Machine-learning estimates, not calculations

- beta-Ga2O3 [C2/m], In on Ga's site next to interstitial vanadium (V, which isn't a vacancy): ML-predicted HSE06 (remark: shallow levels aren't counted) E(+/0) - E_VBM 3.9 eV